At the ML-DFT-r2SCAN level, CuAu4Ga5 (P4/mmm) shows a reflectance (dip in reflectance) of 74.4 %.
At the ML-DFT-r2SCAN level, Sc2CoPt (Fm-3m) shows a reflectance (dip in reflectance) of 39.5 %.